LaNb7O19(10-10) slab (P321, no. 150)
functional: ML-RPBE
adsorption energy of atomic hydrogen at the GGA-RPBE level: 0.03 eV

KCuZnAs(0001) slab (R3m, no. 160)
functional: an ML model of the study of adsorption in HSE06+D4 (starting from r2SCAN's structures)
energy of adsorption of CO from the D4-corrected HSE06 hybrid functional: -0.43 eV